Estimated by a model fitted to DFT

Task: estimate the ML-r²SCAN+rVV10 result for Fm-3m NbN(100) on I4/mmm Ca2ZnN2(001) (remark: this method failed a lab check: work of separation).
Answer: work of separation 1.39 J/m²

Task: estimate the ML-r²SCAN+rVV10 result for CdO(100) covered by Ta<sub>4</sub>N<sub>5</sub>(001) (remark: this method failed a lab check: work of separation).
Answer: work of separation 2.64 J/m²

Q: What does ML-r²SCAN+rVV10 give for Nb2Se(100) [C2/m] on a Rb2PtCl6(111) [Fm-3m] substrate (remark: this method failed a lab check: work of separation)?
A: The work of separation is 0.92 J/m².

Task: estimate the ML-r²SCAN+rVV10 result for P4/mbm Hf3Si2(110) on R-3m B6As(10-11) (remark: this method failed a lab check: work of separation).
Answer: work of separation 3.55 J/m²

Q: What does ML-r²SCAN+rVV10 give for Si(100) covered by Mo(111) (remark: this method failed a lab check: work of separation)?
A: The work of separation is 4.13 J/m².

Task: estimate the ML-r²SCAN+rVV10 result for Au(110) covered by PaN(100).
Answer: work of separation 2.57 J/m²

Task: estimate the ML-r²SCAN+rVV10 result for PbBr<sub>2</sub>(100) covered by Au(111) (remark: this method failed a lab check: work of separation).
Answer: work of separation 0.36 J/m²

Q: What does ML-r²SCAN+rVV10 give for GeAsSe(001) covered by V<sub>2</sub>AlC(0001) (remark: this method failed a lab check: work of separation)?
A: The work of separation is 2.44 J/m².

Q: What does ML-r²SCAN+rVV10 give for YB<sub>4</sub>(100) covered by TaSi<sub>2</sub>(0001)?
A: The work of separation is 2.95 J/m².

Task: estimate the ML-r²SCAN+rVV10 result for PbS(111) covered by AuSn(10-10) (remark: this method failed a lab check: work of separation).
Answer: work of separation 0.51 J/m²

Task: estimate the ML-r²SCAN+rVV10 result for Ba(110) on WC-terminated W<sub>2</sub>C(110) (remark: this method has passed no lab check, and failed one on pairs that react).
Answer: work of separation 2.2 J/m²

Q: What does ML-r²SCAN+rVV10 give for V<sub>3</sub>B<sub>2</sub>(100) covered by Sr(10-11)?
A: The work of separation is 2.04 J/m².

Task: estimate the ML-r²SCAN+rVV10 result for Ir(100) covered by Fe(110).
Answer: work of separation 5.68 J/m²

Task: estimate the ML-r²SCAN+rVV10 result for R-3m Pt2Te3(0001) on I41/a HfGeO4(001) (remark: this method failed a lab check: work of separation).
Answer: work of separation 0.35 J/m²

Task: estimate the ML-r²SCAN+rVV10 result for Rh(111) on CaTiO<sub>3</sub>(001) (remark: this method failed a lab check: a work of adhesion's change between two substrates).
Answer: work of separation 1.29 J/m²

Q: What does ML-r²SCAN+rVV10 give for Im-3m Ta(100) on Fm-3m Rb2O(110) (remark: this method failed a lab check: work of separation)?
A: The work of separation is 1.65 J/m².